Estimates, from a fitted model

Columns: ML-estimated bandgap [eV]; ML-estimated thermal conductivity [W m⁻¹ K⁻¹]; ML-estimated Young modulus [GPa]
Ag<sub>2</sub>ZnSiSe<sub>4</sub>, 2.36, 0.43, 48
Rb<sub>2</sub>Sn<sub>0.96</sub>Ga<sub>0.04</sub>Cl<sub>5.97</sub>, 4.18, 0.9, 16
monoclinic CdTl<sub>2</sub>ZrS<sub>4</sub> [No. 15], 1.84, 0.79, 48
Zn<sub>3</sub>Na<sub>5</sub>GeAs<sub>5</sub>, 1.14, 1.5, 53
Tl<sub>0.92</sub>Rb<sub>0.08</sub>Br, 2.88, 0.35, 21
Bi<sub>4</sub>Sr<sub>3</sub>S<sub>9</sub>, 1.08, 0.9, 63
HoCr0.36Fe0.64O3, 1.89, 3.2, 220
AlNaS<sub>2</sub>, 4.34, 3.2, 40
Bi<sub>2</sub>Te<sub>2.9</sub>Se<sub>0.1</sub>, 0.19, 1.2, 48
Cu<sub>1.92</sub>I<sub>0.075</sub>N<sub>0.225</sub>O<sub>0.78</sub>, 2.01, 1.8, 54
orthorhombic Cu<sub>2</sub>NbLiS<sub>4</sub> [No. 40], 2.52, 3.7, 41
Ag<sub>0.1</sub>Li<sub>0.9</sub>F, 6.81, 2.6, 80
TeH<sub>6</sub>La<sub>2</sub>I<sub>2</sub>, 2.67, 2.0, 33
Sr2MnSnO6, 2.37, 3.0, 200
orthorhombic TaNO<sub>4</sub> [No. 65], 3.18, 3.1, 70
Al2SnGeS6, 2.25, 1.2, 44
Cs<sub>0.04</sub>Rb<sub>0.96</sub>I, 5.87, 1.6, 13
Tl<sub>2</sub>Ge<sub>0.9</sub>Sn<sub>0.1</sub>Te<sub>3</sub>, 0.46, 0.35, 22
Ag4SeO5 [C2/c], 1.59, 1.1, 45
SnCdCuAgS<sub>4</sub>, 1.44, 1.5, 54
Na<sub>2</sub>ZnSi<sub>2</sub>S<sub>5.7</sub>Se<sub>0.3</sub>, 3.60, 1.2, 38
LiZn0.98Mg0.02As [F-43m], 1.49, 5.1, 110
Mg<sub>0.99</sub>Mn<sub>0.01</sub>O<sub>2</sub>H<sub>2</sub>, 5.84, 16, 90
Si0.99Ge0.01, 1.11, 64, 150